## MnGa2As2O7 (space group R32)
ML-r2SCAN results
highest longitudinal piezoelectric coefficient g: 27 mV m/N

## NiGa7Ti8O28 (nickel gallium titanium oxide) (space group P1)
ML-r2SCAN results
E_coh: 5.8 eV atom⁻¹

## Sc2SnO2 (scandium tin oxide) (space group I4/mmm)
ML-r2SCAN results
C66: 73 GPa

## intermetallic LaScIrGa (space group Amm2)
ML-r2SCAN results
light transmittance τv of a 10 nm layer: 27 %

## Fe30Cu5AgRh2Au2 (space group C2/m)
ML-r2SCAN results
LSPR quality factor −ε′/ε″ (λ = 633 nm): 0.3

## intermetallic Nb6IrAl (space group Pm-3)
ML-r2SCAN results
longitudinal wave velocity: 5.9 km s⁻¹

## O5H11F3P2 (space group P-1)
ML-r²SCAN+rVV10 shifted to the HSE06 gap results
Abbe value: 82

## intermetallic HfZrPd (space group P4/mmm)
ML-r2SCAN results
L*: 82

## Cs2RbAuI6 (cesium rubidium gold iodide) (space group I4/mmm)
ML-r2SCAN results
Eg (r2SCAN, no SOC): 0.9 eV

## AgGeF6 (space group P-1)
ML-r²SCAN+U results
vibrational energy at 0 K: 55 meV per atom

## Co4PdIr5 (space group P4/mmm)
ML-r2SCAN results
mean imaginary dielectric constant ε₂ due to interband transitions at wavelengths of 800 to 2500 nm: 80

## cubic LaAlO3(100) deposited on tetragonal WO3(001)
ML-r²SCAN+rVV10 results
interface dipole (ID): -1.3 eV